| Formula | Space group | Theory | Remark | Result |
|---|---|---|---|---|
| a-Co72Si4B24 | - | ML-r2SCAN meta-GGA | a learned potential made the glass | formation energy per atom (E_form) -0.02 eV/atom |
| Sc2NbSe | R-3m | ML-DFT-LDA | - | elastic shear modulus 40.5 GPa |